Machine-learning estimates, not calculations

We ran ML-estimated r2SCAN+rVV10 on a Cu(100) (Fm-3m)/PtAl(111) (P2<sub>1</sub>3) junction and found that its work of separation is 3.24 J/m².